Surrogate-model predictions

Calculations on the As_Hf-Zr_Hf complex in polar orthorhombic HfO2 with estimated HSE06 yield a binding energy of the pair in charge state -1 of 0.06 eV.